La(SH)₂I (#11) by ML-r²SCAN shifted to the HSE06 gap => ideal solar conversion efficiency of a 0.5 micron thick PV cell without phonon-assisted absorption 0.5 %
LiMg₂AlS₄ (#121) by ML-r²SCAN shifted to the HSE06 gap => ideal solar conversion efficiency of a 0.5 micron thick PV cell without phonon-assisted absorption 0.0 %